Estimated by a model fitted to DFT

[estimated r2SCAN+rVV10] Pm-3m Pd3Sn(110) on Pnma SrRuO3(010): work of interfacial separation = 2.13 J/m2
[estimated r2SCAN+rVV10] R-3m NaErS2(0001) on Cmcm Ta3N5(001): work of interfacial separation = 1.06 J/m2